## MnP5Si in P1
ML-r2SCAN and r2SCAN+rVV10 results
static dielectric constant: 22.6

## In2Se2Te in C2/m
ML-r2SCAN and r2SCAN+rVV10 results
static dielectric constant: 13.9

## O3SbSr in Pn-3
ML-r2SCAN meta-GGA results
static dielectric constant: 29.5

## In7O12Sc in C2/c
ML-r2SCAN meta-GGA results
static dielectric constant: 12.2

## rubidium bromide (RbBr) in Fm-3m
ML-r2SCAN and r2SCAN+rVV10 results
static dielectric constant: 4.50

## BiIrO12Sc2Se2 in P-1
ML-r2SCAN meta-GGA results
static dielectric constant: 21.8

## Ca3Cs4H10 in Cmce
ML-r2SCAN meta-GGA results
static dielectric constant: 8.6

## BaCd2As2 in P-3m1
ML-r2SCAN meta-GGA results
static dielectric constant: 20.9

## RbCoAs3O9 in P-6c2
ML-r2SCAN+U and HSE06 results
static dielectric constant: 6.44

## Ge5La3N9O in Pbcm
ML-r2SCAN meta-GGA results
static dielectric constant: 20.8

## HfO4Pt in Pca21
ML-r2SCAN+D4 results
static dielectric constant: 16.3

## GeNaO5Ta in C2/c
ML-r2SCAN meta-GGA results
static dielectric constant: 27.7